Machine-learning estimates, not calculations

1. zinc-blende SiGe, Ag_Si substitutional defect in the first coordination shell of the Al_Si substitutional defect, an ordered alloy: surrogate HSE06 pair binding energy at total charge -3 -0.42 eV
2. rutile GeO2, complex of Hf at a Ge site and a Be atom at an interstitial site: ML-HSE06 binding energy at E_F = the valence band's top 0.16 eV
3. 4H-SiC, one F atom in an interstitial position paired with one Cl atom in an interstitial position at nearest-neighbour distance: ML-estimated HSE06 (remark: shallow levels aren't counted) transition level above valence band (+2/0) 0.63 eV
4. germanium, palladium replacing a germanium atom next to an extra, interstitial chlorine atom: ML-HSE06 binding energy in the neutral charge state 1.28 eV